According to ML-r2SCAN meta-GGA, Au8P (No. 139) has an interband ε2 (1.5 eV) of 25.5.

According to ML-r2SCAN meta-GGA, Ba4Sr2Mg9Ir3 (No. 194) has an interband ε2 (1.5 eV) of 16.1.

According to ML-r2SCAN meta-GGA, Rh5ZnGa6 (No. 71) has an interband ε2 (1.5 eV) of 19.5.

At the ML-r2SCAN+rVV10 level, Pd3Sn2Sb (No. 63) shows an interband ε2 (1.5 eV) of 21.3.

According to ML-r2SCAN meta-GGA, Dy12P2Rh6Se22S3 (No. 187) has an interband ε2 (1.5 eV) of 4.75.

According to ML-r2SCAN meta-GGA, LaRuPO (No. 129) has an interband ε2 (1.5 eV) of 6.5.

According to ML-r2SCAN meta-GGA, ScIn12GaNi2 (No. 123) has an interband ε2 (1.5 eV) of 40.6.

At the ML-r2SCAN meta-GGA level, MoCo2B4 (Immm) shows an interband ε2 (1.5 eV) of 31.1.

At the ML-r2SCAN meta-GGA level, Y2InGe3 (No. 156) shows an interband ε2 (1.5 eV) of 24.8.

According to ML-r2SCAN meta-GGA, Ga4SiTe2Se (No. 10) has an interband ε2 (1.5 eV) of 12.0.

At the ML-r2SCAN meta-GGA level, MgNbFe2 (Fm-3m) shows an interband ε2 (1.5 eV) of 26.0.

According to ML-r2SCAN meta-GGA, CaCu3Al2 (No. 63) has an interband ε2 (1.5 eV) of 21.4.

At the ML-r2SCAN meta-GGA level, Ir2ZnSn2 (Immm) shows an interband ε2 (1.5 eV) of 14.2.

At the ML-r2SCAN meta-GGA level, In2Pt5Zn5 (Pmmm) shows an interband ε2 (1.5 eV) of 15.0.

At the ML-r2SCAN meta-GGA level, Ag3Au2Y (No. 65) shows an interband ε2 (1.5 eV) of 15.8.

At the ML-r2SCAN meta-GGA level, Ba2LaZn9 (R-3m) shows an interband ε2 (1.5 eV) of 25.6.

At the ML-r2SCAN meta-GGA level, Zr5Sc5Cu2Rh8 (No. 99) shows an interband ε2 (1.5 eV) of 20.0.

According to ML-r2SCAN meta-GGA, ZrTaIn4Pt18 (No. 26) has an interband ε2 (1.5 eV) of 38.3.

According to ML-r2SCAN meta-GGA, Zr2Sc3Zn3FePt3 (No. 187) has an interband ε2 (1.5 eV) of 22.1.

According to ML-r2SCAN meta-GGA, Sc5ZnPd6 (No. 71) has an interband ε2 (1.5 eV) of 7.5.

At the ML-r2SCAN meta-GGA level, V3Sc (No. 223) shows an interband ε2 (1.5 eV) of 27.1.

According to ML-r2SCAN meta-GGA, Ni5LaB2 (No. 71) has an interband ε2 (1.5 eV) of 31.7.

At the ML-r2SCAN meta-GGA level, Ru2Co (No. 71) shows an interband ε2 (1.5 eV) of 59.5.

At the ML-r2SCAN meta-GGA level, MgTiCu4In2 (No. 123) shows an interband ε2 (1.5 eV) of 25.7.

According to ML-r2SCAN meta-GGA, NdSc5Zn2In2 (C2/m) has an interband ε2 (1.5 eV) of 24.8.

According to ML-r2SCAN meta-GGA, Sc6Co6Sn4GeIr (No. 107) has an interband ε2 (1.5 eV) of 20.5.

According to ML-r2SCAN meta-GGA, Y2Sc3Pt4 (P21/c) has an interband ε2 (1.5 eV) of 25.1.

At the ML-r2SCAN+rVV10 level, Sb4Bi3 (No. 148) shows an interband ε2 (1.5 eV) of 48.2.

According to ML-r2SCAN meta-GGA, Mn2CuS4 (Fd-3m) has an interband ε2 (1.5 eV) of 9.3.

According to ML-r2SCAN meta-GGA, Sc3GaSi (No. 65) has an interband ε2 (1.5 eV) of 23.5.

According to ML-r2SCAN meta-GGA, SrPtPd2Ge (No. 44) has an interband ε2 (1.5 eV) of 20.2.

At the ML-r2SCAN meta-GGA level, Ba3P2Sn9 (No. 71) shows an interband ε2 (1.5 eV) of 24.0.